Output of a DFT surrogate for real and hypothetical materials (not first-principles results):

compound, space group, case, theory, predicted electronic band gap of the surface [eV]
Mn3TiO4F2, Pnma, (100) surface plane, ML-r2SCAN+U, 2.10
Ca2HfO4, Pnma, (110) surface plane, ML-DFT-r2SCAN, 2.60
SiHfO4, I41/amd, (001) surface plane, ML-DFT-r2SCAN, 5.02
Zr2Rh2InSb, I-42d, (112) surface plane, ML-DFT-r2SCAN, 0.25
Ba2SrMoO6, Fm-3m, (110) surface plane, ML-r2SCAN+U, 2.06
Mg16SbS15, Fmm2, (113) surface, ML-r2SCAN+rVV10, 0.45
CoSn(AlO3)2, R-3, (10-14) surface plane, ML-r2SCAN+U, 2.33
K2SbCl5, P21/c, (021) surface plane, ML-r2SCAN+rVV10, 3.58
Sr2Mn2HfO8, C2/m, (31-1) surface plane, ML-r2SCAN+U, 1.51
CsZr2Cl7, P21/m, (021) surface plane, ML-r2SCAN+rVV10, 0.91
In2WN4, P4122, (110) surface plane, ML-DFT-r2SCAN, 1.03
SnO2, P42/mnm, (100) surface, ML-DFT-r2SCAN, 1.47
BaMg(CN2)2, Pbca, (021) surface plane, ML-DFT-r2SCAN, 3.64
Ba3PAs, P63/mmc, (10-10) surface, ML-r2SCAN+rVV10, 0.66
KNa2GaN2, I4/mmm, (110) surface plane, ML-DFT-r2SCAN, 0.85
CaZnO2, R-3m, (10-14) surface plane, ML-DFT-r2SCAN, 3.00
Rb2MgSnSe4, I-42m, (110) surface plane, ML-r2SCAN+rVV10, 2.34
Zn2Mn3O8, C2/m, (100) surface plane, ML-r2SCAN+U, 1.76
LaOF, P4/nmm, (101) surface plane, ML-DFT-r2SCAN, 4.70
Li5SbO5, C2/m, (110) surface, ML-DFT-r2SCAN, 3.18
SrCaH2Cl2, P4mm, (110) surface, ML-DFT-r2SCAN, 4.27
AgGdO2, R-3m, (01-15) surface, ML-DFT-r2SCAN, 2.17
AlRuO3, P-31m, (0001) surface, ML-DFT-r2SCAN, 0.16
GdBiO3, Ama2, (113) surface, ML-DFT-r2SCAN, 2.92